Predictions of a model fitted to DFT for possibly hypothetical materials:

Crystal	Theory	Remark	Result
Ag3In/GaP(001) Schottky contact	ML-r2SCAN with HSE06 band edges	this method failed a lab check	n-SBH 1.42 eV
2L-ZrSeNi	ML-r2SCAN+rVV10	this method failed a lab check	separation energy per unit area 0.423 J/m^2